Estimates from a network trained on simulations for possibly hypothetical materials (not simulated directly).

KScTi2O6 in P-31m was studied in ML-r²SCAN, where its G equals 32.8 GPa. Within ML-r²SCAN, Ti3CoN(11-20) surface in R-3c, #167 is found to have a work function Φ of 2.86 eV.